Estimated by a model fitted to DFT

P63/mmc AuSn (10-11)/Pm-3m YbHg (111)
functional: ML-estimated r2SCAN+rVV10
work of separation W_sep: 2.16 J/m2

R-3m RbDyO2(10-14) on Pnma YF3(101)
functional: ML-estimated r2SCAN+rVV10
work of separation W_sep: 0.92 J/m2

P63/mmc titanium monoselenide (10-10)/Pm-3m MgPd (100)
functional: ML-estimated r2SCAN+rVV10
work of separation W_sep: 1.73 J/m2

P-3m1 platinum ditelluride (0001)/R-3m KLaTe2 (0001)
functional: ML-estimated r2SCAN+rVV10
remark: this method failed a lab check: work of separation
work of separation W_sep: 0.23 J/m2